Properties predicted by machine learning for real and hypothetical materials (not calculations).

ML-r²SCAN+D3 run on amorphous Ga24Te76 (remark: a learned potential made the glass) finished: estimated gap without tail states = 0.98 eV
ML-HSE06 hybrid DFT run on a-Si–Al–La–O (28.5 at.% Si, 3.8 at.% Al, 2.1 at.% La and 65.7 at.% O) (remark: a learned potential made the glass) finished: estimated gap with tail states = 5.92 eV
ML-HSE06 hybrid DFT run on Ga₃₃Se₅₉Si₈ glass (remark: a learned potential made the glass) finished: estimated gap without tail states = 2.60 eV
ML-HSE06 hybrid DFT run on Si₀.₈₉Sr₀.₁₁O₁.₈₉ glass (remark: a learned potential made the glass) finished: estimated gap with tail states = 5.56 eV